BaSr₂MgO₄ (space group Pm) / ML-HSE06 / electronic part of the relative permittivity (εel) 3.4
Cu₂F₅ (space group C2/c) / ML-HSE06 / electronic part of the relative permittivity (εel) 7.1
CaMn4Si5O15 (space group P-1) / ML-HSE06 / electronic part of the relative permittivity (εel) 2.9
MgTc₃O₇ (space group R3̄) / ML-r²SCAN+U and HSE06 / electronic part of the relative permittivity (εel) 5.6
Y₁₂Bi₃PaO₂₈ (space group C2/m) / ML-r2SCAN / ion-clamped dielectric constant (r²SCAN) 4.4
Ga₂Al₂As₂O₉ (space group Pbam) / ML-r2SCAN / ion-clamped dielectric constant (r²SCAN) 3.5
ferrous chloride (FeCl₂) (space group Pbca) / ML-r2SCAN / ion-clamped dielectric constant (r²SCAN) 3.8
C₅H₉NO₂ (space group P2₁2₁2₁) / ML-r2SCAN / ion-clamped dielectric constant (r²SCAN) 2.4
C₁₃H₁₃NO₃S (space group P1̄) / ML-r2SCAN / ion-clamped dielectric constant (r²SCAN) 2.9
Lu₉V₂AsO₂₁ (space group R3m) / ML-r2SCAN / ion-clamped dielectric constant (r²SCAN) 4.1
Rb₂NaNF₆ (space group Fm3̄m) / ML-HSE06 / electronic part of the relative permittivity (εel) 2.0
Na₃Cd(CO₃)(PO₄) (space group P2₁) / ML-HSE06 / electronic part of the relative permittivity (εel) 2.4